1. monoclinic CrMnRhGa in C2/m: ML-r²SCAN reflectance (633 nm) 51 %